Surrogate-model predictions

Q: What does ML-predicted DFT-HSE06 give for the Te(O)-H(i) complex in orthorhombic hafnium oxide in Pca2_1 (remark: shallow levels aren't counted)?
A: The trap level Et − Ev (3+/+) is 1.8 eV.